monoclinic PdAlTe4 (space group C2/m) by ML-r²SCAN+rVV10 -> rms Fermi velocity ⟨v_F²⟩^(1/2) 6.13 ×10⁵ m/s
cubic La4SiPSe2 (space group F-43m) by ML-r²SCAN+rVV10 -> rms Fermi velocity ⟨v_F²⟩^(1/2) 6.11 ×10⁵ m/s
SrCu2Ag5 (space group Cmcm) by ML-r²SCAN -> rms Fermi velocity ⟨v_F²⟩^(1/2) 7.79 ×10⁵ m/s
LaV6 (space group C2/c) by ML-r²SCAN -> rms Fermi velocity ⟨v_F²⟩^(1/2) 1.65 ×10⁵ m/s